Machine-learning estimates, not calculations

At the ML-r2SCAN+rVV10 level, K(100) on ferroelectric orthorhombic ZrO2(100) (remark: this method failed a lab check: work of separation) shows a work of separation of 0.7 J/m².
According to ML-r2SCAN+rVV10, HfSiS(001) on HoTe(100) has a work of separation of 0.7 J/m².
At the ML-r2SCAN+rVV10 level, LaP(100) on CaMg2N2(0001) shows a work of separation of 0.9 J/m².
At the ML-r2SCAN+rVV10 level, RuAl(110) on a KBr(110) substrate (remark: this method failed a lab check: a work of adhesion's change between two substrates) shows a work of separation of 0.5 J/m².
According to ML-r2SCAN+rVV10, Sc2Te3(001) on orthorhombic SrZrO3(001) has a work of separation of 1.4 J/m².
At the ML-r2SCAN+rVV10 level, Pd2Ge(10-10) on HfTe2(0001) shows a work of separation of 1 J/m².
According to ML-r2SCAN+rVV10, K3Sb(10-10) on AlN(0001)A has a work of separation of 1.1 J/m².
According to ML-r2SCAN+rVV10, Pnna BiTaO4(010) on P42/mnm SnO2(101) has a work of separation of 0.6 J/m².
At the ML-r2SCAN+rVV10 level, V(110) on Mg(10-11) shows a work of separation of 2.6 J/m².
At the ML-r2SCAN+rVV10 level, Ca(001) on a Sn-terminated Ti2SnC(0001) substrate (remark: this method has passed no lab check, and failed one on pairs that react) shows a work of separation of 2.2 J/m².
According to ML-r2SCAN+rVV10, ScRh3(100) on PdSi(101) has a work of separation of 3.9 J/m².
According to ML-r2SCAN+rVV10, Au(001) on a Sr-terminated SrHfO3(101) substrate (remark: this method failed a lab check: a work of adhesion's change between two substrates) has a work of separation of 1 J/m².